Q: What does ML-DD-RSH-CAM give for Ga on As's site in K3GaAs2 in C2/c (remark: further charges may be stable)?
A: The transition level above valence band (0/-1) is 1.08 eV.

Task: estimate the ML model of a dielectric-dependent hybrid + SOC result for the β-Al$_{1.5}$Ga$_{0.5}$O$_3$/β-Al$_{0.5}$In$_{0.25}$Ga$_{1.25}$O$_3$ heterojunction on a (001) β-Ga$_2$O$_3$ substrate (remark: this method failed a lab check).
Answer: electron barrier from the first layer into the second -1.07 eV

Task: estimate the ML-r2SCAN+rVV10 result for a single silicon impurity atom in Bi-II.
Answer: heat of solution from its element 1.05 eV

Task: estimate the ML-DFT (r2SCAN) result for Dy$_2$O$_2$(CN$_2$) in P-3m1.
Answer: electron effective mass 0.78 electron masses

Task: estimate the ML-r2SCAN with HSE06 band edges result for a ZrGe$_2$/diamond(111) Schottky contact (remark: this method failed a lab check).
Answer: electron barrier 3.91 eV

Q: What does ML-DFT (r2SCAN) give for Zn$_9$GaTi$_2$ in P4/mmm?
A: The plasma frequency is 4.50 eV.

Task: estimate the ML-DFT (r2SCAN) result for ZnInGaSiAs$_4$ in I-4 (temperature: 300).
Answer: mean lattice thermal conductivity with one isotope of each element at 300 K by the Boltzmann equation in r2SCAN 16.1 W/(m K)

Q: What does ML-DFT (r2SCAN) give for Ba$_2$AlSbSe$_2$ in Imm2?
A: The electronic permittivity by r2SCAN is 6.72.

Task: estimate the ML-DFT (r2SCAN) result for CsBe$_2$Br$_5$ in C2.
Answer: bulk modulus 9.8 GPa

Task: estimate the ML model of a dielectric-dependent hybrid + SOC result for the β-Al$_{0.5}$In$_{0.5}$GaO$_3$/β-Al$_{0.75}$In$_{0.25}$GaO$_3$ heterojunction on a (010) β-Al$_{0.75}$Ga$_{1.25}$O$_3$ substrate (remark: this method failed a lab check).
Answer: hole barrier from the first layer into the second 0.22 eV

Task: estimate the ML-HSE06 + SOC result for the In$_{0.3125}$Al$_{0.3125}$Ga$_{0.375}$N/In$_{0.125}$Al$_{0.875}$N heterojunction on a (0001) In$_{0.375}$Al$_{0.625}$N substrate (remark: this method failed a lab check).
Answer: electron barrier from the first layer into the second 1.03 eV

Q: What does ML-DFT (r2SCAN) give for Y$_2$MoO$_6$ in P2/c (remark: without LO-TO splitting)?
A: The highest zone-center phonon is 841 cm⁻¹.

Task: estimate the ML-hybrid DFT (HSE06) result for a Li-on-Zn substitution in Zn$_2$OS in I-42d (remark: further charges may be stable).
Answer: transition level above valence band (0/-1) 0.43 eV

Task: estimate the ML-DFT (r2SCAN) result for Sc$_4$Ag$_3$In in R-3m (remark: without LO-TO splitting).
Answer: highest zone-center phonon 221 cm⁻¹

Task: estimate the ML-DD-r2SCANH with spin-orbit coupling result for MgGaAsTe in P222$_1$.
Answer: estimated band gap 2.01 eV

Task: estimate the ML-RPBE result for a (110)-oriented surface of Mn$_3$Fe$_6$SiSn$_2$ in Pm-3m.
Answer: adsorption energy of N by RPBE -1.16 eV

Task: estimate the ML-DFT (r2SCAN) result for ScZr$_2$NbO$_8$ in I-42m (remark: without LO-TO splitting).
Answer: highest zone-center phonon 754 cm⁻¹

Task: estimate the ML-r2SCAN+rVV10 result for BeTl$_2$H$_{16}$C$_{18}$Cl$_6$ in P-1.
Answer: estimated band gap 1.97 eV

Q: What does ML-DFT (r2SCAN) give for a (0001)-oriented surface of In$_3$Mn$_3$Sn$_2$ in P-3m1?
A: The work function is 4.25 eV.

Q: What does ML-hybrid DFT (HSE06) give for Na$_{16}$MgFe$_8$B$_7$O$_{32}$ in P1?
A: The estimated band gap is 1.94 eV.

Q: What does ML-r2SCAN with HSE06 band edges give for a Ca vacancy in Na$_3$CaGe$_4$Sb$_5$ in Ama2 (in the growth environment that most promotes this defect) (remark: further charges may be stable)?
A: The formation energy with Fermi level in mid gap is 1.23 eV.

Task: estimate the ML-DFT (r2SCAN) result for Nb$_2$Fe$_3$Ti$_3$ in Pmmm.
Answer: estimated band gap 0.00 eV

Task: estimate the ML-r2SCANh result for Sr3MoO6 in P2.
Answer: electronic permittivity 3.78

Task: estimate the ML-r2SCAN+rVV10 result for Fm-3m Pt(110) on P63/mmc Ti(0001) (remark: this method failed a lab check).
Answer: work of separation 6.43 J/m²